Read every value below as a machine-learned estimate of what the stated method would give, not as a calculation or measurement. Some random noise has been added.

The table lists the estimated r2SCAN segregation energy (best interface site versus semiconductor bulk, negative values favour pile-up) for the Al-on-Si substitution at the TiAl3/Si(001) interface (remark: an idealized interface) as -1.7 eV.
Density functional theory with estimated r2SCAN puts the work of separation after relaxation for the Rh(111)/baddeleyite-type ZrO2(-111) boundary decorated with 8.3 Al atoms per square nanometre (remark: not checked against measurements) at 1.4 J/m2.
For the relaxed adhesion energy (work per area to split the interface, minimized over which surface keeps the impurity) of a layer of Ir(111) on a substrate of GeO2(0001) (quartz structure) with 6.0 atoms/nm² of S sandwiched between them (remark: not checked against measurements), estimated r2SCAN yields about 0.1 J/m2.
Based on estimated HSE06, the defect binding energy (pair and separate parts all uncharged, positive means bound) for Ba at a site normally held by Ge adjacent to Be occupying one Ge site in SiGe, ordered as zinc blende (the real alloy is random) is estimated at 0.90 eV.
This section concerns substitutional S on the Si site at the interface between Nb6C5 and Si(111) (remark: an idealized interface), whose interfacial segregation energy (energy at the preferred interface site, taking the semiconductor interior as zero) in estimated r2SCAN is -3.17 eV.
